Machine-learning estimates, not calculations

zinc-blende SiC, O-for-C substitution paired with a Cl-for-C substitution | ML-estimated DFT-HSE06 | binding energy (positive if they attract) (Cl_C(+1) + O_C(0) → Cl_C–O_C(+1)): 1.1 eV
rutile TiO2 [No. 136], interstitial N atom paired with an As-for-O substitution | ML-DFT-HSE06 | binding energy (positive if they attract) (between neutral defects): 0.73 eV
ferroelectric orthorhombic HfO2, S-for-O substitution paired with a Mg-for-Hf substitution | ML-estimated DFT-HSE06 | binding energy (positive if they attract) (Mg_Hf(0) + S_O(+4) → Mg_Hf–S_O(+4)): 4.2 eV
monoclinic ordered Hf0.5Zr0.5O2 [No. 7], La-for-Zr substitution paired with a Ga-for-Zr substitution, ordered alloy | estimated DFT-HSE06 | binding energy (positive if they attract) (Ga_Zr(+1) + La_Zr(0) → Ga_Zr–La_Zr(+1)): 1.22 eV
alpha-Al2O3 [R-3c], Zr on Al's site next to interstitial C | ML-predicted DFT-HSE06 | binding energy (positive if they attract) (Fermi level at mid-gap): 0.93 eV
Si, interstitial K atom paired with Sn on a lattice site | ML-estimated DFT-HSE06 | binding energy (positive if they attract) (Fermi level at mid-gap): 0.1 eV
beta-Si3N4, Si-on-N antisite defect paired with an Ag-for-Si substitution | surrogate DFT-HSE06 | binding energy (positive if they attract) (Ag_Si(0) + Si_N(+1) → Ag_Si–Si_N(+1)): 5.42 eV
zinc-blende Si0.5Ge0.5, interstitial C atom paired with a Ba-for-Si substitution, ordered alloy | ML-DFT-HSE06 | binding energy (positive if they attract) (Ba_Si(0) + C_i(0) → Ba_Si–C_i(0)): 1.06 eV
hexagonal La2O3 [No. 164], Ti-for-La substitution paired with a Ba-for-La substitution | estimated DFT-HSE06 | binding energy (positive if they attract) (Ba_La(-1) + Ti_La(+1) → Ba_La–Ti_La(0)): 0.42 eV
β-Ga2O3, interstitial Cl atom paired with a Zn-for-Ga substitution | ML-DFT-HSE06 | binding energy (positive if they attract) (Zn_Ga(-1) + Cl_i(-1) → Zn_Ga–Cl_i(-2)): 0.06 eV
zinc-blende AlAs [F-43m], Ca on Al's site next to a vacancy of As | ML-DFT-HSE06 | binding energy (positive if they attract) (between neutral defects): 2.66 eV
wurtzite BeO, interstitial Fe atom paired with a C-for-O substitution | surrogate DFT-HSE06 | binding energy (positive if they attract) (Fermi level at the valence band's top): -3.84 eV